Machine-learning estimates, not calculations

When the +1 state of diffusing B interstitials in HfO2 (space group Pca21) (polar orthorhombic) is calculated with surrogate r2SCAN, the migration enthalpy is 1.21 eV.